These calculated values have been blurred a little, so none is exact

We ran approximate HSE06 on sulfur in place of one oxygen atom next to silicon at a hafnium site in monoclinic HfO2 (remark: S_O–Si_Hf(+4) has rearranged away from the named sites; a level of S_O–Si_Hf may be missing) and found that its binding energy (positive if they attract) (S_O(+4) + Si_Hf(0) → S_O–Si_Hf(+4)) is 3.52 eV.